Rough figures, taken from calculations and perturbed at random.

The approximate r2SCAN meta-GGA value of the partitioning energy (bulk Ge minus bulk Si) for Ge on (111) Si with Pb substitution for either Ge or Si at the interface (sheet concentration of 1.95×10¹⁴ atoms/cm²) is -0.1 eV.
For the Si₀.₅Ge₀.₅/Ge(001) heterojunction with an interfacial Ge or Si atom replaced by Mg (sheet concentration of 1.55×10¹⁴ atoms/cm²) (remark: the alloy is an ordered stand-in), approximate HSE06 hybrid DFT gives the E(impurity in Si₀.₅Ge₀.₅) − E(impurity in Ge) as 0.45 eV.
Next is Cd substituting for Al or Ga at the Al₀.₂₅Ga₀.₇₅As/GaAs(001) interface (sheet concentration of 1.56×10¹⁴ atoms/cm²), where approximate r2SCAN meta-GGA puts the partition energy E_part (in Al₀.₂₅Ga₀.₇₅As − in GaAs) at about 0.06 eV.
Approximate r2SCAN meta-GGA puts the E(impurity in Si₀.₇₅Ge₀.₂₅) − E(impurity in Si) for interstitial Cl at the Si₀.₇₅Ge₀.₂₅/Si(001) interface (sheet concentration of 1.69×10¹⁴ atoms/cm²) (remark: the alloy is an ordered stand-in) at -0.12 eV.
The table lists the approximate HSE06 hybrid DFT E(impurity in GaP) − E(impurity in Si) for interstitial Cu at the GaP/Si(001) interface (sheet concentration of 1.69×10¹⁴ atoms/cm²) as about 0.7 eV.
With the approximate r2SCAN meta-GGA functional, the partitioning energy (bulk Ge minus bulk Si) for Tl in place of Ge or Si at the interface of Ge on Si(110) (1.59×10¹⁴ per cm²) works out to -0.32 eV.
Modelling Ge on (001) Si with Tl substitution for either Ge or Si at the interface (sheet concentration of 1.69×10¹⁴ atoms/cm²) with approximate HSE06 hybrid DFT, one finds that the partitioning energy (bulk Ge minus bulk Si) is -0.55 eV.
For reference, the approximate HSE06 hybrid DFT partition energy E_part (in In₀.₅Al₀.₅P − in In₀.₅Ga₀.₅P) for the In₀.₅Al₀.₅P/In₀.₅Ga₀.₅P(001) heterostructure with an interfacial P atom replaced by N (sheet concentration of 1.55×10¹⁴ atoms/cm²) is -0.43 eV.
